Estimated by a model fitted to DFT

According to ML-predicted HSE06, a complex of Sr on the Ga site and a missing O atom in β-Ga2O3 has a defect-pair binding energy for Sr_Ga(-1) + v_O(+2) → Sr_Ga–v_O(+1) of 1.77 eV.
At the ML-predicted HSE06 level, calcium on the aluminum site next to zinc at an aluminum site in α-Al2O3 shows a binding energy (attraction positive) for Ca_Al(-1) + Zn_Al(0) → Ca_Al–Zn_Al(-1) of 0.39 eV.